Estimates for ideal, clean interfaces

surrogate r²SCAN+rVV10 predicts that orthorhombic Nb5B6(010) grown on cubic LaSn3(110) has a separation work of 3.07 J m-2.
surrogate r²SCAN+rVV10 predicts that tetragonal Mn2Au(001) grown on trigonal SiO2(01-11) (remark: this method failed a lab check: work of separation) has a separation work of 2.07 J m-2.
surrogate r²SCAN+rVV10 gives the La(001)–SrMoO3(110) interface (remark: this method has passed no lab check, and failed one on pairs that react) an ideal work of separation (W_sep) of 2.32 J m-2.
surrogate r²SCAN+rVV10 gives orthorhombic BaPd(010) grown on cubic BeSe(100) (remark: this method failed a lab check: work of separation) a separation work of 1.3 J m-2.
surrogate r²SCAN+rVV10 gives cubic LuS(100) grown on rhombohedral Ti8C5(01-12) a separation work of 1.66 J m-2.
surrogate r²SCAN+rVV10 gives cubic V(100) grown on hexagonal YSi2(11-20) a separation work of 2.96 J m-2.
surrogate r²SCAN+rVV10 gives Pnnm PtGe2(110) on Fm-3m ThSe(100) a separation work of 1.68 J m-2.
surrogate r²SCAN+rVV10 predicts that hexagonal AuSn(0001) grown on tetragonal MnIr(112) has a separation work of 3.01 J m-2.
surrogate r²SCAN+rVV10 gives hexagonal MgB2(10-10) grown on tetragonal Sr4P2O(110) (remark: this method failed a lab check: work of separation) a separation work of 1.3 J m-2.
surrogate r²SCAN+rVV10 predicts that cubic LaRh2(110) grown on hexagonal MoTe2(0001) (remark: this method failed a lab check: work of separation) has a separation work of 1.32 J m-2.
surrogate r²SCAN+rVV10 predicts that R-3m CuFeO2(01-12) on P63/mmc InGaO3(11-20) has a separation work of 1.2 J m-2.
surrogate r²SCAN+rVV10 predicts that tetragonal CoPt(001) grown on orthorhombic YGe3(010) has a separation work of 4.01 J m-2.
surrogate r²SCAN+rVV10 predicts that Pm-3m HoRh(110) on I-4 Zr3Te(110) has a separation work of 3.19 J m-2.
surrogate r²SCAN+rVV10 gives tetragonal Fe2B(101) grown on tetragonal FePt(001) a separation work of 4.16 J m-2.
surrogate r²SCAN+rVV10 gives R-3m RbTmO2(0001) on R-3 CaPtF6(01-12) a separation work of 0.92 J m-2.
surrogate r²SCAN+rVV10 gives cubic YMg(110) grown on monoclinic GdNbO4(010) (remark: this method failed a lab check: work of separation) a separation work of 1.6 J m-2.
surrogate r²SCAN+rVV10 gives cubic KMgH3(110) grown on tetragonal AlGaAs2(112) [zincblende (110)] a separation work of 1.17 J m-2.
surrogate r²SCAN+rVV10 predicts that cubic HfMo2(111) grown on cubic K2SiF6(111) (remark: this method failed a lab check: work of separation) has a separation work of 0.96 J m-2.
surrogate r²SCAN+rVV10 gives orthorhombic V6Si5(010) grown on hexagonal AgCoO2(0001) (remark: this method failed a lab check: work of separation) a separation work of 2.52 J m-2.
surrogate r²SCAN+rVV10 predicts that orthorhombic NiSb2(010) grown on hexagonal Ti2AlC(0001) has a separation work of 2.98 J m-2.
surrogate r²SCAN+rVV10 gives tetragonal LaOF(100) grown on cubic ZrOS(110) a separation work of 2 J m-2.
surrogate r²SCAN+rVV10 predicts that I41md NbP(001) on Fm-3m LaTe(100) has a separation work of 2.32 J m-2.
surrogate r²SCAN+rVV10 predicts that rhombohedral Bi2Se3(0001) grown on rhombohedral RbSmO2(0001) has a separation work of 0.35 J m-2.
surrogate r²SCAN+rVV10 predicts that P21/c Ca3WO6(10-1) on Pnnm InS(100) has a separation work of 0.6 J m-2.
surrogate r²SCAN+rVV10 predicts that trigonal Ti3O(10-11) grown on orthorhombic GeAsSe(001) (remark: this method failed a lab check: work of separation) has a separation work of 2.75 J m-2.
surrogate r²SCAN+rVV10 gives cubic VTc(110) grown on tetragonal PbBrF(001) (remark: this method failed a lab check: work of separation) a separation work of 0.99 J m-2.
surrogate r²SCAN+rVV10 gives orthorhombic Ru5Si3(100) grown on cubic Fe(110) a separation work of 4.44 J m-2.
surrogate r²SCAN+rVV10 predicts that orthorhombic BaBr2(101) grown on tetragonal SnO2(100) has a separation work of 0.64 J m-2.
surrogate r²SCAN+rVV10 gives Fm-3m Ni(110) on Fd-3m Bi2Ru2O7(110) a separation work of 2.41 J m-2.
surrogate r²SCAN+rVV10 gives P4/mbm Nb3B2(110) on I-42d SiO2(101) (remark: this method failed a lab check: work of separation) a separation work of 2.87 J m-2.
surrogate r²SCAN+rVV10 predicts that tetragonal Sn(100) grown on cubic TiN(100) has a separation work of 0.98 J m-2.
surrogate r²SCAN+rVV10 predicts that cubic CsPbBr3(100) grown on cubic Li3NbO4(100) has a separation work of 0.44 J m-2.